La4OsPTe2 in P2/m was studied in ML-r2SCAN+rVV10, where its predicted E_gap with SO coupling equals 0.0 eV.